melt-quenched amorphous Se89As11 | ML-r²SCAN+D3 (remark: a learned potential made the glass) | formation energy E_f 0.1 eV atom⁻¹
melt-quenched amorphous La2O3–SiO2–Y2O3 (42.4 mol% La2O3, 48.5 mol% SiO2, 9.1 mol% Y2O3) | ML-DFT-r2SCAN (remark: a learned potential made the glass) | formation energy E_f -3.5 eV atom⁻¹
melt-quenched amorphous SiO2–Y2O3 (85.7 mol% SiO2, 14.3 mol% Y2O3) | ML-DFT-r2SCAN (remark: a learned potential made the glass) | formation energy E_f -3.1 eV atom⁻¹
amorphous Si72Nb16Co12 oxynitride with 18% N | ML-DFT-r2SCAN (remark: a learned potential made the glass) | formation energy E_f -2.4 eV atom⁻¹
melt-quenched amorphous S56Ge31Ga13 | ML-r²SCAN+D3 (remark: a learned potential made the glass) | formation energy E_f -0.4 eV atom⁻¹
melt-quenched amorphous S44Se32Ge19Sb5 | ML-r²SCAN+D3 (remark: a learned potential made the glass) | formation energy E_f -0.1 eV atom⁻¹
melt-quenched amorphous Te38P30Sb17Si9Se6 | ML-r²SCAN+D3 (remark: a learned potential made the glass) | formation energy E_f 0.0 eV atom⁻¹
amorphous La85Sb15 oxide | ML-DFT-r2SCAN (remark: a learned potential made the glass) | formation energy E_f -3.1 eV atom⁻¹